formula	space group	theory	remark	estimated band gap with SOC [eV]
Y7Ti11Ni2RuRh2	I-4m2	ML-r²SCAN	-	0.0
HgNiSe₂	I2₁2₁2₁	ML-HSE	-	1.0
Pd₂PtCe	P4/mmm	ML-r²SCAN	-	0.0
gold(III) chloride	Pm-3m	ML-HSE	-	1.4
Ac₇SmBi₈S₁₆O₈	I4/mmm	ML-r2SCAN+rVV10	4f levels left out	0.6
Sc3Rh2Sn	P4/mmm	ML-r²SCAN	-	0.0
Nb₂Ru₅PtB₂	P4/mbm	ML-r²SCAN	-	0.0
SrAu2GeBi4	I222	ML-r2SCAN+rVV10	-	0.0
ZrAg₅Sb₃F	Cmcm	ML-r²SCAN	-	0.0
Zr₂AuPt₃	P-4m2	ML-r²SCAN	-	0.0
Li₈Tl₄Pb₃Se₉	I4/mcm	ML-HSE	-	0.9
Ti8O7Se8S	R3	ML-r2SCANh	-	1.3
Mg₂CrIr₄Zr	P4/m	ML-r²SCAN	-	0.0
Eu2BrClF2	P4mm	ML-HSE	-	3.0
Rb₉MgI₆Cl₅	P-3m1	ML-HSE	-	4.5
Ta₁₅NbC₁₈N₂	P6₃/mcm	ML-r²SCAN	-	0.0
Ba₆CuAu₂	P2₁/c	ML-r²SCAN	-	0.0
Cs₃Rb₂Sc₅Te₁₀	P3m1	ML-r²SCAN	-	0.7
Rb₄PaF₁₀	P4/m	ML-r²SCAN	-	1.0
C₁₂H₁₀Br₃N₂Sb	P-1	ML-HSE	-	2.4
La₂YScSe₆	P-1	ML-r2SCAN+rVV10	-	1.5
Mn4SeS5	Pmmn	ML-r2SCANh	-	0.3
TiGe2Se4	Pbam	ML-HSE	-	0.6
Ba3CePu2O9	P-3m1	ML-r²SCAN	-	0.8